Estimates from a network trained on simulations for known or invented materials (not simulated directly):

We ran ML-r2SCAN+rVV10 on glassy Zn0.46Ga0.28In0.26O1.27 (remark: a learned potential made the glass) and found that its average number of nearest neighbors per cation is 4.63.
When glassy La0.53Ta0.47O1.97 is calculated with ML-r2SCAN+rVV10 (remark: a learned potential made the glass), the average number of nearest neighbors per cation is 6.63.
When glassy Ta0.62Bi0.25Mg0.13O2.055 is calculated with ML-r2SCAN+rVV10 (remark: a learned potential made the glass), the average number of nearest neighbors per cation is 5.67.
We ran ML-r2SCAN+rVV10 on glassy Si0.65Ge0.22Zr0.13O2 (remark: a learned potential made the glass) and found that its average number of nearest neighbors per cation is 4.16.
We ran ML-r2SCAN+rVV10 on glassy Ti0.84Ta0.16O2.08 (remark: a learned potential made the glass) and found that its average number of nearest neighbors per cation is 5.67.
When amorphous Si65N32Al3 oxynitride with 46% N is calculated with ML-r2SCAN+rVV10 (remark: a learned potential made the glass), the average number of nearest neighbors per cation is 4.11.
When amorphous Al75B21N4 oxide is calculated with ML-r2SCAN+rVV10 (remark: a learned potential made the glass), the average number of nearest neighbors per cation is 4.31.
We ran ML-r2SCAN+rVV10 on glassy Hf0.62Al0.33Ta0.05O1.86 (remark: a learned potential made the glass) and found that its average number of nearest neighbors per cation is 5.84.
We ran ML-r2SCAN+rVV10 on amorphous Y88Zr6Cr6 oxide (remark: a learned potential made the glass) and found that its average number of nearest neighbors per cation is 6.09.
When glassy Si0.43Sr0.31Al0.26O1.56 is calculated with ML-r2SCAN+rVV10 (remark: a learned potential made the glass), the average number of nearest neighbors per cation is 4.94.
When amorphous Ti69Bi19La12 oxide is calculated with ML-r2SCAN+rVV10 (remark: a learned potential made the glass), the average number of nearest neighbors per cation is 5.96.
When amorphous Y56Fe44 oxide is calculated with ML-r2SCAN+rVV10 (remark: a learned potential made the glass), the average number of nearest neighbors per cation is 5.76.
When glassy Hf0.51Sr0.4Ta0.09O1.645 is calculated with ML-r2SCAN+rVV10 (remark: a learned potential made the glass), the average number of nearest neighbors per cation is 6.26.
We ran ML-r2SCAN+rVV10 on glassy Ti0.32Al0.29Zr0.21Si0.18O1.855 (remark: a learned potential made the glass) and found that its average number of nearest neighbors per cation is 5.15.
When amorphous Fe45Hf45Pb10 oxide is calculated with ML-r2SCAN+rVV10 (remark: a learned potential made the glass), the average number of nearest neighbors per cation is 5.72.
When glassy Zr0.88Ga0.12OxNy (N/(N+O) = 0.29) is calculated with ML-r2SCAN+rVV10 (remark: a learned potential made the glass), the average number of nearest neighbors per cation is 5.99.
We ran ML-r2SCAN+rVV10 on glassy Si0.59Nb0.41O2.205 (remark: a learned potential made the glass) and found that its average number of nearest neighbors per cation is 4.49.
We ran ML-r2SCAN+rVV10 on amorphous Pb55La45 oxide (remark: a learned potential made the glass) and found that its average number of nearest neighbors per cation is 4.77.
When glassy Si0.91Zr0.09OxNy (N/(N+O) = 0.26) is calculated with ML-r2SCAN+rVV10 (remark: a learned potential made the glass), the average number of nearest neighbors per cation is 4.11.
When glassy Si0.45B0.41Ti0.14O1.795 is calculated with ML-r2SCAN+rVV10 (remark: a learned potential made the glass), the average number of nearest neighbors per cation is 3.67.
When glassy Hf0.58Al0.42OxNy (N/(N+O) = 0.12) is calculated with ML-r2SCAN+rVV10 (remark: a learned potential made the glass), the average number of nearest neighbors per cation is 5.55.
We ran ML-r2SCAN+rVV10 on glassy Hf0.6Ba0.36Sr0.04O1.6 (remark: a learned potential made the glass) and found that its average number of nearest neighbors per cation is 6.32.
When amorphous Si55Ge23Ti22 oxide is calculated with ML-r2SCAN+rVV10 (remark: a learned potential made the glass), the average number of nearest neighbors per cation is 4.11.
When glassy Si0.93Al0.07OxNy (N/(N+O) = 0.24) is calculated with ML-r2SCAN+rVV10 (remark: a learned potential made the glass), the average number of nearest neighbors per cation is 3.98.
We ran ML-r2SCAN+rVV10 on glassy Al0.5Si0.5OxNy (N/(N+O) = 0.26) (remark: a learned potential made the glass) and found that its average number of nearest neighbors per cation is 4.18.
When glassy Hf0.79La0.12Y0.06Si0.03OxNy (N/(N+O) = 0.42) is calculated with ML-r2SCAN+rVV10 (remark: a learned potential made the glass), the average number of nearest neighbors per cation is 5.93.
When amorphous Te51Al36B13 oxide is calculated with ML-r2SCAN+rVV10 (remark: a learned potential made the glass), the average number of nearest neighbors per cation is 3.99.
When glassy La0.52Si0.34Zr0.07Y0.07O1.705 is calculated with ML-r2SCAN+rVV10 (remark: a learned potential made the glass), the average number of nearest neighbors per cation is 6.02.
When glassy Al0.51Si0.29Ba0.2O1.545 is calculated with ML-r2SCAN+rVV10 (remark: a learned potential made the glass), the average number of nearest neighbors per cation is 4.85.
We ran ML-r2SCAN+rVV10 on amorphous Te68La32 oxide (remark: a learned potential made the glass) and found that its average number of nearest neighbors per cation is 5.01.
We ran ML-r2SCAN+rVV10 on glassy La0.78Hf0.14Ba0.08O1.53 (remark: a learned potential made the glass) and found that its average number of nearest neighbors per cation is 6.35.
We ran ML-r2SCAN+rVV10 on glassy La0.37Hf0.27Pb0.23Bi0.13O1.52 (remark: a learned potential made the glass) and found that its average number of nearest neighbors per cation is 5.62.